Neural-network predictions for real and hypothetical materials

compound & functional & remark & conduction band offset (barrier for electrons) [eV] \\
\hline
GaN/amorphous Zr0.8Sc0.2O1.9 interface & ML-r²SCAN with hybrid band edges & a learned potential made the glass; this method failed a lab check & 1.39 \\